Estimated by a model fitted to DFT

- P6_422 TaSi2(10-11) on Pbcn V2C(010): surrogate r2SCAN+rVV10 work of separation per unit area 4.2 J m⁻²
- P63/mmc Tb(10-11) on Pm-3m TiTc(110): surrogate r2SCAN+rVV10 work of separation per unit area 3.25 J m⁻²
- B-ended W2B(001)–La(001) interface: surrogate r2SCAN+rVV10 (remark: this method has passed no lab check, and failed one on pairs that react) interface separation energy 3.09 J m⁻²
- Pbam Bi2Al4O9(100) on F-43m GaAs(110): surrogate r2SCAN+rVV10 work of separation per unit area 0.63 J m⁻²
- RuO2(110)–TiN(001) interface: surrogate r2SCAN+rVV10 (remark: this method has passed no lab check, and failed one on pairs that react) interface separation energy 2.69 J m⁻²
- C2/m NbAs2(001) on P-31c Ti6O(10-10): surrogate r2SCAN+rVV10 work of separation per unit area 4.45 J m⁻²
- Fm-3m Pt(100) on Fm-3m TbAs(100): surrogate r2SCAN+rVV10 work of separation per unit area 3.22 J m⁻²
- Cmcm TiSi2(001) on P6_3/mmc Os(10-11): surrogate r2SCAN+rVV10 work of separation per unit area 4.97 J m⁻²
- Pnma ZrGe(001) on I4/mmm TiH2(101): surrogate r2SCAN+rVV10 work of separation per unit area 1.92 J m⁻²
- P4/nmm PbBrF(001) on F-43m BP(100): surrogate r2SCAN+rVV10 work of separation per unit area 0.25 J m⁻²
- YVO4(100)–Al(001) interface: surrogate r2SCAN+rVV10 (remark: this method failed a lab check: a work of adhesion's change between two substrates) interface separation energy 0.78 J m⁻²
- Imma BaAg2(011) on Im-3m Li(100): surrogate r2SCAN+rVV10 work of separation per unit area 0.89 J m⁻²